Rough figures, taken from calculations and perturbed at random

## ZrO2 (P21/c), 0 state of Sn(i), monoclinic
approximate r2SCAN results
rate-limiting migration barrier (along [1 0 1]): 2.13 eV

## cubic BN, Ca on B moving with a neighbouring V_B in charge state -4
approximate HSE06 results
migration barrier (in all three dimensions): 3.95 eV

## AlN, Cr in interstitial configuration carrying total charge +3, wurtzite, unpaired electrons: 3
approximate r2SCAN results
long-range migration barrier (within the (0 0 1) plane): 2.59 eV

## SrTiO3 (I4/mcm), N hopping via vacancies, tetragonal, on O's site, paired with a vacancy of O, charge +1
approximate r2SCAN results
remark: The test that the top is a first-order saddle didn't settle
kinetic barrier to long-range diffusion (in all three dimensions): 1.81 eV